crystal, space group, functional, estimated energy gap [eV]
barium pyroselenite, P2_1/c, ML-HSE06, 5.1
K6Al3In9Si2S6O19, P2/c, ML-HSE06, 2.9
Ca11Al14O32, C2, ML-HSE06, 4.7
FrNaH2, P4/nmm, ML-HSE06, 3.4